ML-r²SCAN+rVV10 predicts that amorphous Zr50Nb26Hf24 oxide (remark: a learned potential made the glass) has a Young's modulus of 125 GPa. ML-r²SCAN+rVV10 gives amorphous Si47N35H13O5 at 2.879 g/cm³ (remark: a learned potential made the glass) a Young's modulus of 196 GPa. ML-r²SCAN+rVV10 with HSE06 band edges predicts that Se vacancy in CdSe (space group P63mc) (in the growth that favours it most) (remark: further charges may be stable) has a formation energy with Fermi level in mid gap of 1.23 eV. ML-r2SCAN meta-GGA predicts that amorphous SiO₂/HfO₂ with a mixed-oxide dipole layer (50% Lu, 50% Zr) (remark: a learned potential made the glass; this method failed a lab check; the HfO2 is largely crystalline) has a threshold shift of -0.143 V.